According to an ML model of a dielectric-dependent hybrid + spin-orbit coupling, the potassium tantalate/barium stannate interface grown on Ba0.5Ca0.5Zr0.5Hf0.5O3(001) (remark: this method failed a lab check) has a valence band step from BaSnO3 to KTaO3 of 0.47 eV.
According to ML-r2SCAN meta-GGA, the (10-10) facet of MgO (space group #186) has a surface energy per unit area of 1.57 J/m2.
According to ML-r2SCAN with HSE06 band edges, La incorporated on the Y sublattice in Y2O3 (space group #206) (remark: further charges may be stable) has a trap level E_t − E_v (0/−) of 5.38 eV.
According to ML-r2SCAN+rVV10, R-3m Bi4Se3(0001) on P63/mmc MoSe2(0001), fit 2 (remark: this method failed a lab check) has a work of separation per unit area of 0.29 J/m2.
According to ML-RPBE, the (121) facet of Dy6Ni2Ga (space group #71) has an E_ads(H) from RPBE of -0.90 eV.
At the ML-r2SCAN+rVV10 level, a dilute O dopant in Ca (space group #166) shows a solution energy relative to the elemental solute of -4.01 eV.
At the ML-DFT (PBEsol) level, the (10-12) surface of CuAg7Au9 (space group P-6m2) shows a workfunction of 4.77 eV.
At the ML-r2SCAN meta-GGA level, Ti3FeCo2 (space group #65) shows a free-carrier plasma frequency of 4.27 eV.